# A fitted model's guesses for known or invented materials

## CaCoN [Pnma, No. 62], neutral nitrogen vacancy, N-rich limit
ML-DFT (r2SCAN) results
formation energy: 3.16 eV

## (010)-oriented InSn2O4 surface [Cmmm, No. 65]
ML-r2SCAN+rVV10 results
surface energy: 0.39 J/m2

## La9Zn2In3FeCo [I-4m2], Co and La on each other's sites, charge: 0
ML-DFT (r2SCAN) results
energy to exchange two nearby atoms: 2.25 eV

## Ra4Zn2SnBi [P4/mmm, No. 123]
ML-DFT (PBEsol) results
predicted band gap: 0.00 eV

## AgTbHfSe4 [Imma, No. 74]
ML-hybrid DFT (HSE06) results
electronic permittivity: 7.43

## (21-31)-oriented Sr7Be2B2N8 surface [R3, No. 146], from the bulk band edges
ML-DFT (r2SCAN) results
ionization energy: 2.38 eV

## (001)-oriented Ti4ZnAl3 surface [P4/mmm, No. 123]
ML-DFT (r2SCAN) results
adsorption energy of H by r2SCAN: -0.98 eV

## ThN(100) [Fm-3m]/NdPt2(110) [Fd-3m] interface
ML-r2SCAN+rVV10 results
remark: this method failed a lab check
work of separation: 2.70 J/m²

## HfO2 with an Au3Nb overlayer
ML-DFT (r2SCAN) results
remark: a learned potential made the glass
unrelaxed work of separation: 0.86 J/m²

## In0.1875Ga0.8125As0.6875Sb0.3125/In0.375Al0.625As0.6875Sb0.3125, coherently strained to (001)-oriented Si0.875Ge0.125
ML-HSE06 with spin–orbit coupling results
remark: this method failed a lab check
electron barrier from the first layer into the second: 0.02 eV

## R-3c GaF3(10-14) on I-42d ZnGeAs2(110)
ML-r2SCAN+rVV10 with HSE06 band edges results
valence offset (film less substrate): -6.09 eV

## Cs2NaInF6 [Fm-3m]
ML-r2SCAN, quasi-harmonic to first order results
mean linear thermal expansion at 300 K by r2SCAN: 27.8 10⁻⁶/K

## Pm-3m TmAu(110) on P21/m ZrSe3(001)
ML-r2SCAN+rVV10 results
remark: this method failed a lab check
work of separation: 1.93 J/m²

## AgIn5S8 [P21/m]
ML-DFT (r2SCAN) results
hole mass: 1.47 m_e

## Mo(PO4)2 [P-3m1]
ML-r2SCAN+rVV10 results
mean electron effective mass: 0.92 m_e

## Fm-3m Rb2SnCl6(111) on Pm-3m TiRu(111)
ML-r2SCAN+rVV10 results
remark: this method failed a lab check
work of separation: 1.88 J/m²